formula; symmetry; method; Abbe number
Ag3Ca2BaK3Br12; P-3m1; ML-r2SCAN+rVV10 shifted to the HSE06 gap; 30
Ga2O2(CN2); P-3m1; ML-r2SCAN shifted to the HSE06 gap; 41
LiCaMnF6; C2/c; ML-r2SCAN+U shifted to the HSE06 gap; 57
NpBa2CsO5; Immm; ML-r2SCAN shifted to the HSE06 gap+SOC; 31